Au5LiGe (P4/mmm) was studied in ML-DFT-r2SCAN, where its sunlight absorbed by an opaque piece equals 23.3 %.